ML estimates for possibly hypothetical materials (not simulated directly)

We ran ML-DFT (r2SCAN) on LaScO3 (C2/m) and found that its predicted least direct gap slope with log volume is -1.10 eV.

When TaAl₂ (P6₃/mmc, no. 194) is calculated with ML-DFT (r2SCAN), the resistivity times mean free path along worst axis is 16.8 ×10⁻¹⁶ Ω m².

We ran ML-r2SCAN+U on AgCo(CS₃)₂ (C2, no. 5) and found that its largest atomic moment is 1.84 μB.

We ran ML-r2SCAN+rVV10 on Ba₅Mg₅Be₃Zn₂Sb₁₀ (Pm, no. 6) and found that its vibrational free energy (200 K) is -2.2 meV/atom.